Calculated results with some random noise added

When a Ba–Zr defect pair (Ba_Hf–Zr_Hf) in monoclinic hafnia (P21/c) is calculated with approximate HSE06 (remark: the host may rearrange around Ba_Hf–Zr_Hf(+1); a lower state of Ba_Hf–Zr_Hf(+1) may be missing; the host may rearrange around Ba_Hf–Zr_Hf(0)), the trap level Et − Ev (0/+1) is 0.27 eV.
We ran approximate HSE06 on a B–Be defect pair (B_N–Be_B) in h-boron nitride (P63/mmc) (remark: B_N–Be_B(+3) may not be converged; B_N–Be_B(+1) may not be converged) and found that its trap level Et − Ev (+1/+3) is 1.49 eV.